Rough figures, taken from calculations and perturbed at random

| formula | symmetry | system | method | binding energy for all-neutral constituents [eV] |
|---|---|---|---|---|
| α-Al2O3 | R-3c | Ga atom occupying an Al site paired with Y at an Al site | approximate HSE06 | -0.09 |